Fm-3m MnSe(100) on F-43m TiPtGe(100) | ML-r2SCAN+rVV10 (remark: this method failed a lab check) | ideal work of separation (W_sep) 1.6 J m⁻²
orthorhombic CaHfTeO6 in Pna21 | ML-DD-r2SCANH with spin-orbit coupling | estimated band gap Eg 6.2 eV